Calculated results with some random noise added

monoclinic HfO₂ (space group P2₁/c), defect pair of an In-for-Hf substitution and a vacancy on the O sublattice (In_Hf–V_O) by approximate HSE06 → pairing energy ((In_Hf-V_O)′′′ from In_Hf′ + V_O′′, positive if bound) 1.47 eV